A fitted model's guesses (not first-principles results):

* tetragonal SiPoO4 (space group I41/amd), neutral vacant polonium site, Po-rich: ML-DFT-r2SCAN formation energy 7.87 eV
* monoclinic sodium sulphite (space group C2/c), (001) facet: ML-r²SCAN+rVV10 surface energy 0.42 J/m²
* orthorhombic Ca5La2O8 (space group C2221): ML-DFT-r2SCAN electronic permittivity 3.83
* trigonal Hf2Cd2N (space group P-3m1), (0001) facet: ML-DFT-r2SCAN surface energy 0.93 J/m²
* monoclinic AgLiTlBr3 (space group P21/m): ML-r²SCAN+rVV10 electron effective mass 0.64 electron masses
* triclinic K4CuSi2O7 (space group P-1): ML-DFT-r2SCAN (remark: without LO-TO splitting) highest zone-center phonon 1013 cm⁻¹
* TaPt2/SiGe(100): ML-DFT-r2SCAN interface energy 0.41 J/m²
* Co(10-10)/1L-ZrSe2: ML-r²SCAN+rVV10 unrelaxed work of separation 1.30 J/m²
* H in Ag at 550 K: ML-DFT-r2SCAN free energy of segregation to grain boundaries 0.00 eV
* ZrSiSe/1L-PbI2: ML-r²SCAN+rVV10 unrelaxed work of separation 0.21 J/m²
* A15 tungsten, dilute Cr dopant: ML-DFT-r2SCAN heat of solution from its element 0.40 eV
* tetragonal HgMnTe2 (space group P-4m2): ML-r²SCAN+rVV10 shear modulus 11.9 GPa
* triclinic Cd2SbAs2Cl (space group P-1): ML-r²SCAN+rVV10 electron effective mass 0.35 electron masses
* orthorhombic silicon monoselenide (space group Cmc21), interstitial hydrogen: an ML model of the study of a defect (r²SCAN+rVV10, against HSE06's band edges) (remark: further charges may be stable) defect's formation energy in mid-gap, under the growth that favours it 1.54 eV
* amorphous 77HfO2·23SrO: ML-DFT-r2SCAN (remark: a learned potential made the glass) static dielectric constant 17.0
* cubic CdSe(110)/tetragonal ZrO2(001) stack: ML-r²SCAN+rVV10 with HSE06 band edges valence offset (film less substrate) 2.59 eV